Within ML-r2SCAN+U+rVV10 shifted to the HSE06 gap, Cs3NiBr5 (P-1) is found to have a birefringence at 589 nm of 0.03.
Within ML-r2SCAN shifted to the HSE06 gap, MgH5C10O3F3 (P21) is found to have a birefringence at 589 nm of 0.3.
CdNpCl6 (Cmcm) was studied in ML-r2SCAN+rVV10 shifted to the HSE06 gap, where its birefringence at 589 nm equals 0.10.
Within ML-r2SCAN shifted to the HSE06 gap + SOC, CsRb2I2H (I4/mmm) is found to have a birefringence at 589 nm of 0.010.
Cs4Na2ZnAg4Po6 (Cm) was studied in ML-r2SCAN+rVV10 shifted to the HSE06 gap, where its birefringence at 589 nm equals 0.25.
Within ML-r2SCAN+rVV10 shifted to the HSE06 gap, C12H21ClB2O (P-1) is found to have a birefringence at 589 nm of 0.16.
SrMn(SeO3)2 (Cmc21) was studied in ML-r2SCAN+U shifted to the HSE06 gap, where its birefringence at 589 nm equals 0.09.
C2H8VMoN2O4 (P21/c) was studied in ML-r2SCAN+rVV10 shifted to the HSE06 gap, where its birefringence at 589 nm equals 0.09.
Hf6O11 (P-1) was studied in ML-r2SCAN+U shifted to the HSE06 gap, where its birefringence at 589 nm equals 0.6.
CoOF (cobalt oxyfluoride) (Pmmn) was studied in ML-r2SCAN+rVV10 shifted to the HSE06 gap, where its birefringence at 589 nm equals 0.9.
TlCrO3 (R-3) was studied in ML-r2SCAN+rVV10 shifted to the HSE06 gap, where its birefringence at 589 nm equals 0.13.
NaB3O4Cl2 (Amm2) was studied in ML-r2SCAN shifted to the HSE06 gap, where its birefringence at 589 nm equals 0.11.
RbBeCrS3 (R3) was studied in ML-r2SCAN shifted to the HSE06 gap, where its birefringence at 589 nm equals 0.3.
Within ML-r2SCAN+rVV10 shifted to the HSE06 gap, GdBiBr6 (C2) is found to have a birefringence at 589 nm of 0.06.
Within ML-r2SCAN+rVV10 shifted to the HSE06 gap, Rb2LiAuBr6 (I4/mmm) is found to have a birefringence at 589 nm of 1.0.
Within ML-r2SCAN shifted to the HSE06 gap + SOC, Ca2MnI6 (R-3m) is found to have a birefringence at 589 nm of 0.04.